Estimates, from a fitted model

Columns: ML-estimated volume per atom V₀ [Å³ per atom]; ML-estimated thermal conductivity [W/(m K)]; ML-estimated highest phonon frequency [meV]
Rb$_5$GeAs$_3$ = 35 0.72 33.5
Yb$_2$Ni$_{0.3}$Co$_{0.7}$Te$_2$S$_2$O$_{14}$ = 13.8 2.2 142
BaCdTe$_2$ = 35 0.74 18.9
Si$_2$PBr$_5$ = 31 1.6 73.2
CdSi$_2$Ag$_4$S$_7$ = 21 0.32 70.2
Nd$_2$LiOsO$_6$ = 12.1 2.3 92.3
Cs$_2$MnSe$_2$O$_6$ = 18.2 1.2 99.4
Y$_2$SO$_6$ = 12.0 4.3 141
Sb2I3F11 = 21 1.3 81.5
CoPbCl$_4$ = 25 0.9 37.0
Ba$_4$Si$_3$F$_2$ [P2$_1$/c] = 28 1.4 47.5
Li6CrCl8 = 18.4 1.3 42.3
SrW$_2$SO$_9$ = 13.7 1.8 143
CsLuS3 = 28 1.1 52.6
CsNi3F7 = 14.0 2.4 68.8
InCl$_3$O$_9$ = 15.2 1.8 139
Cr$_2$Fe$_2$ClF$_{15}$ = 14.2 1.8 92.7
KSnO$_2$ = 16.3 3.4 72.6
CsPS = 33 1.0 71.4
LaNiB$_5$O$_{10}$ = 9.2 4.7 171
Ca$_2$ScSO$_6$ [R$\bar{3}$] = 12.0 3.0 125
Cd$_2$AlAgSe$_4$ = 26 1.0 44.2
Ca$_3$Bi$_8$Pt$_4$ [Pbam] = 26 12 20.4
SrHgSe$_2$ [Pmc2$_1$] = 29 0.55 24.0
Li$_2$CuH$_{12}$S$_2$O$_{14}$ = 9.0 1.9 412
Cs$_2$VAgTe$_4$ = 39 0.54 35.5
K7Pt2Au3Cl24 = 26 0.71 44.2
NdV$_2$Fe$_3$O$_{12}$ [P2$_1$/m] = 12.5 3.2 112
Na$_2$Er$_2$TeMn$_2$O$_{10}$ = 11.7 1.8 92.8
Ag$_2$CdO$_8$S$_2$ = 13.1 1.1 145
BaCdCe$_2$S$_5$ = 25 1.0 40.9
Ba$_2$AlSbSe$_5$ = 29 0.54 46.4